Values estimated by a neural network for possibly hypothetical materials.

| Compound | Space group | System | Functional | % of heat-carrying phonon scattering from 4ph processes |
|---|---|---|---|---|
| PO2 | Pnma | calculated at 300 K | ML-r2SCAN+rVV10 | 22.5 |
| Mo2OF5 | P1 | calculated at 300 K | ML-r2SCAN+U | 9.2 |
| MnCd2SeO2 | P-1 | calculated at 300 K | ML-r²SCAN | 17.6 |
| boron disulfide (BS2) | P-1 | calculated at 300 K | ML-r2SCAN+rVV10 | 19.2 |
| PbCu2O4 | P4/mnc | at 300 K | ML-r²SCAN | 7.6 |
| Rb2Al2Zr3O10 | Fdd2 | calculated at 300 K | ML-r²SCAN | 11.5 |
| AlO(NO3) | P2_1 | calculated at 300 K | ML-r²SCAN | 44.0 |
| CoGaTeO6 | P4_2nm | calculated at 300 K | ML-r2SCAN+U | 2.76 |
| Cs2Lu2NbTlSe7 | R-3m | calculated at 300 K | ML-r2SCAN+rVV10 | 15.1 |
| LiCuAl2S4 | P-6m2 | at 300 K | ML-r²SCAN | 11.7 |
| NaMnAg2BiO5 | C2/c | calculated at 300 K | ML-r²SCAN | 14.6 |
| CaZn(CO3)2 | R-3 | at 300 K | ML-r²SCAN | 14.0 |
| CsCdCl3 | Pnma | at 300 K | ML-r2SCAN+rVV10 | 11.3 |
| AsScS3 | R3m | at 300 K | ML-r2SCAN+rVV10 | 8.7 |
| Si14Ge5 | Ibam | at 300 K | ML-r²SCAN | 6.4 |
| Hf7Zr3Ta7Cd2N7O29 | Cm | calculated at 300 K | ML-r²SCAN | 6.3 |
| C5H9N3 | P2_12_12_1 | calculated at 300 K | ML-r²SCAN | 19.2 |
| NiIn2Se4 | P-3m1 | calculated at 300 K | ML-r2SCAN+rVV10 | 9.6 |
| CaZn2PbSe4 | Cm | calculated at 300 K | ML-r2SCAN+rVV10 | 17.7 |
| Ca3MgAl8Te16 | I-4 | calculated at 300 K | ML-r2SCAN+rVV10 | 17.8 |
| CsPdF3 | Pm-3m | calculated at 300 K | ML-r²SCAN | 16.3 |
| Ca2Th4V2O15 | C2/c | calculated at 300 K | ML-r2SCAN+U | 8.1 |
| Na3Co2F7 | C2 | calculated at 300 K | ML-r2SCAN+U | 18.8 |
| Zr9TaVNiPO26 | P-1 | calculated at 300 K | ML-r2SCAN+U | 6.8 |
| Sr4MnO6 | Pm | calculated at 300 K | ML-r2SCAN+U | 6.9 |
| MnHfSnO6 | P4_2nm | calculated at 300 K | ML-r²SCAN | 3.36 |
| BiVMoS6 | P4_2nm | calculated at 300 K | ML-r2SCAN+U | 5.04 |
| PdMn2O2(PO4) | Pnma | calculated at 300 K | ML-r2SCAN+U | 12.3 |
| MgNb2S6 | C2/m | at 300 K | ML-r2SCAN+rVV10 | 6.5 |
| PtSiS3 | P-31m | at 300 K | ML-r²SCAN | 6.6 |
| NiAu2F8 | P2_1/c | calculated at 300 K | ML-r²SCAN | 14.5 |
| ordered Sr0.25Ca0.75TiO3 | P-1 | calculated at 300 K | ML-r²SCAN | 13.6 |